Estimated by a model fitted to DFT

formula, space group, case, method, result
silicon, -, Al_Si-Bi_Si complex, ML-estimated HSE06, binding energy for Al_Si(-1) + Bi_Si(+1) → Al_Si–Bi_Si(0) 0.67 eV
alpha-quartz SiO2, P3221, Zn substituting for Si and a single S atom replacing O on neighbouring sites, estimated HSE06, binding energy in the neutral charge state 4.07 eV
3C-SiC, -, As replacing a C atom paired with substitutional Cl on the C sublattice, surrogate HSE06, association energy for As_C(+1) + Cl_C(+2) → As_C–Cl_C(+3) -0.84 eV
α-Al2O3, -, nearest-neighbor pair of interstitial hydrogen and a Be_Al substitution, surrogate HSE06, binding energy (positive if they attract) (Be_Al(-1) + H_i(-1) → Be_Al–H_i(-2)) -0.3 eV
monoclinic ZrO2, P21/c, complex of C on the O sublattice and the S_O substitutional defect at nearest-neighbour separation, ML-estimated HSE06, association energy for C_O(+6) + S_O(+2) → C_O–S_O(+8) -0.7 eV
monoclinic HfO2, -, Ni at a site normally held by Hf with the Mn_Hf substitutional defect as its nearest neighbour, estimated HSE06, binding energy of the pair in charge state -2 0.32 eV
Ge-I, -, Li at an interstitial site as a nearest neighbour of As at a site normally held by Ge, ML-predicted HSE06, reaction energy gain for As_Ge(+1) + Li_i(+1) → As_Ge–Li_i(+2) -0.33 eV
bulk hexagonal BN, -, single K interstitial as a nearest neighbour of Zn at a site normally held by B, surrogate HSE06, binding energy (positive if they attract) (between neutral defects) 5.47 eV
HfZrO4, Pc, "complex of a Be atom occupying a Hf site and Mg substituting for Zr, an ordered alloy", ML-predicted HSE06, neutral-state association energy 1.88 eV
zinc-blende ZnS, -, 1NN complex of an interstitial Cu atom with substitutional C on the S site, ML-estimated HSE06, binding energy in the neutral charge state 3.59 eV
zinc-blende GaAs, -, Al on Ga's site next to Si on Ga's site, ML-HSE06, binding energy (positive if they attract) (Fermi level at the valence band's top) -0.02 eV
beta-Ga2O3, -, Ge_Ga substitutional defect and substitutional Cu on the Ga site side by side, ML-HSE06, binding energy (positive if they attract) (Cu_Ga(0) + Ge_Ga(+1) → Cu_Ga–Ge_Ga(+1)) 0.17 eV
cubic In2O3, -, vanadium at an interstitial site adjacent to oxygen-site carbon, ML-HSE, binding energy of the complex (positive if bound) for Fermi level at the host's own trapped hole's level -4.91 eV
α-quartz GeO2, -, nearest-neighbour pair of Be at an interstitial site and a single As atom replacing O, surrogate HSE06, binding energy with the Fermi level at mid-gap 1.9 eV
wurtzite AlN, -, P at an Al site beside a B_Al substitution, surrogate HSE06, pair binding energy (B_Al(0) + P_Al(-2) → B_Al–P_Al(-2)) 0.77 eV
wurtzite GaN, -, S on N's site next to a vacancy of Ga, estimated HSE06, binding energy of the neutral pair 4.02 eV